Surrogate-model predictions

Compound	Space group	System	Functional	Binding energy (> 0 is attractive) for Sn$_{\mathrm{Si}}^{0}$ + vanadium$_{\mathrm{Si}}^{0}$ ⇌ (Sn$_{\mathrm{Si}}$-vanadium$_{\mathrm{Si}}$)$^{0}$ [eV]
4H-SiC	P63mc	Sn on Si's site next to vanadium (V, which isn't a vacancy) on Si's site	surrogate HSE06	0.09